Surrogate-model predictions

At the ML-HSE06 hybrid DFT level, Be at an interstitial site adjacent to Ba on the Ga site (Be_i–Ba_Ga) in wurtzite GaN (P6_3mc) shows a binding energy (positive if they attract) (Fermi level at mid-gap) of 1.61 eV.
At the surrogate HSE06 hybrid DFT level, P on the Si site adjacent to F on the O site (PSi–FO) in HfSiO4 (I4_1/amd) shows a binding energy (positive if they attract) (F_O(-1) + P_Si(-3) → F_O–P_Si(-4)) of 1.24 eV.
According to estimated HSE06 hybrid DFT, La on Hf's site next to Se on O's site in monoclinic HfO2 (P21/c) has a binding energy (positive if they attract) (La_Hf(+1) + Se_O(+6) → La_Hf–Se_O(+7)) of 1.22 eV.
According to estimated HSE06 hybrid DFT, vanadium at an interstitial site adjacent to H at an interstitial site in diamond cubic Si (Fd-3m) has a binding energy (positive if they attract) (between neutral defects) of 2.19 eV.
At the ML-estimated HSE06 hybrid DFT level, Fe on the Hf site adjacent to As on the O site (FeHf–AsO) in ordered Hf0.5Zr0.5O2 (Pc) (ordered alloy phase) shows a binding energy (positive if they attract) (As_O(+1) + Fe_Hf(-1) → As_O–Fe_Hf(0)) of 1.38 eV.
At the surrogate HSE06 hybrid DFT level, an Al vacancy adjacent to Sn on the Al site (VAl–SnAl) in alpha-Al2O3 shows a binding energy (positive if they attract) (Fermi level at mid-gap) of 1.73 eV.
At the surrogate HSE06 hybrid DFT level, Cr at an interstitial site adjacent to Sr on the B site (Cr_i–Sr_B) in BN (F-43m) shows a binding energy (positive if they attract) (Fermi level at the conduction band's bottom) of 0.6 eV.
According to estimated HSE06 hybrid DFT, Si on the Ga site adjacent to Ag on the Ga site (SiGa–AgGa) in monoclinic Ga2O3 has a binding energy (positive if they attract) (between neutral defects) of 3.35 eV.
At the ML-estimated HSE06 hybrid DFT level, Ga on Si's site next to interstitial vanadium (V, which isn't a vacancy) in alpha-quartz SiO2 (P3221) shows a binding energy (positive if they attract) (between neutral defects) of 5.7 eV.
At the ML-predicted HSE06 hybrid DFT level, F at an interstitial site adjacent to substitutional N (F_i–N_Ge) in diamond-cubic Ge (Fd-3m) shows a binding energy (positive if they attract) (N_Ge(+1) + F_i(-1) → N_Ge–F_i(0)) of 1.13 eV.
According to ML-predicted HSE06 hybrid DFT, H at an interstitial site adjacent to Bi on the C site (H_i–Bi_C) in 4H-SiC (P6_3mc) has a binding energy (positive if they attract) (between neutral defects) of 2.63 eV.
According to estimated HSE06 hybrid DFT, Sc on Sn's site next to Ta on Sn's site in rutile SnO2 (P42/mnm) has a binding energy (positive if they attract) (Sc_Sn(-1) + Ta_Sn(+1) → Sc_Sn–Ta_Sn(0)) of 0.74 eV.
According to estimated HSE06 hybrid DFT, F at an interstitial site adjacent to Si on the O site (F_i–Si_O) in bixbyite In2O3 (Ia-3) has a binding energy (positive if they attract) (Fermi level at the conduction band's bottom) of 0.54 eV.
According to ML-HSE06 hybrid DFT, Mo on Sc's site next to P on O's site in cubic Sc2O3 (Ia-3) has a binding energy (positive if they attract) (Mo_Sc(-1) + P_O(-1) → Mo_Sc–P_O(-2)) of 0.94 eV.
At the estimated HSE06 hybrid DFT level, Ca on Ti's site next to interstitial Ti in tetragonal SrTiO3 (I4/mcm) shows a binding energy (positive if they attract) (Ca_Ti(-2) + Ti_i(+3) → Ca_Ti–Ti_i(+1)) of 0.53 eV.
At the estimated HSE06 hybrid DFT level, C at an interstitial site adjacent to Ag on the Zr site (C_i–Ag_Zr) in monoclinic ZrO2 shows a binding energy (positive if they attract) (Fermi level at the host's own trapped hole's level) of 0.79 eV.
According to ML-HSE06 hybrid DFT, Cd on Ga's site next to interstitial Li in zinc-blende GaP (F-43m) has a binding energy (positive if they attract) (Fermi level at mid-gap) of 0.52 eV.
According to surrogate HSE06 hybrid DFT, Ga on the N site adjacent to Fe on the Si site (GaN–FeSi) in β-Si3N4 has a binding energy (positive if they attract) (Fe_Si(-2) + Ga_N(0) → Fe_Si–Ga_N(-2)) of 1.14 eV.
At the surrogate HSE06 hybrid DFT level, C on Sn's site next to Na on Sn's site in alpha-SnO (P4/nmm) shows a binding energy (positive if they attract) (between neutral defects) of 0.91 eV.
According to ML-HSE06 hybrid DFT, Cr at an interstitial site adjacent to Mn on the Zn site (Cr_i–Mn_Zn) in ZnGaInO4 (P2/m) (ordered alloy phase) has a binding energy (positive if they attract) (Mn_Zn(+1) + Cr_i(+3) → Mn_Zn–Cr_i(+4)) of -0.72 eV.
At the surrogate HSE06 hybrid DFT level, Cr at an interstitial site adjacent to Sn on the Ge site (Cr_i–Sn_Ge) in zincblende Si0.5Ge0.5 (ordered alloy phase) shows a binding energy (positive if they attract) (Sn_Ge(0) + Cr_i(+1) → Sn_Ge–Cr_i(+1)) of 0.12 eV.
At the surrogate HSE06 hybrid DFT level, Cu at an interstitial site adjacent to Li on the Mg site (Cu_i–Li_Mg) in rocksalt MgO shows a binding energy (positive if they attract) (Fermi level at the conduction band's bottom) of -0.02 eV.
According to ML-predicted HSE06 hybrid DFT, Ta on Si's site next to interstitial K in ZrSiO4 (I41/amd) has a binding energy (positive if they attract) (Ta_Si(+1) + K_i(+1) → Ta_Si–K_i(+2)) of -0.13 eV.
At the surrogate HSE06 hybrid DFT level, O at an interstitial site adjacent to Cl on the As site (O_i–Cl_As) in zincblende GaAs shows a binding energy (positive if they attract) (Cl_As(+2) + O_i(0) → Cl_As–O_i(+2)) of 0.36 eV.
At the ML-predicted HSE06 hybrid DFT level, Ge on the Al site adjacent to As on the N site (GeAl–AsN) in wurtzite AlN (P6_3mc) shows a binding energy (positive if they attract) (As_N(+2) + Ge_Al(+1) → As_N–Ge_Al(+3)) of -0.84 eV.
According to ML-estimated HSE06 hybrid DFT, B on Mo's site next to Ta on Mo's site in 2H-MoS2 (P63/mmc) has a binding energy (positive if they attract) (B_Mo(0) + Ta_Mo(-1) + h⁺ → B_Mo–Ta_Mo(0)) of 0.42 eV.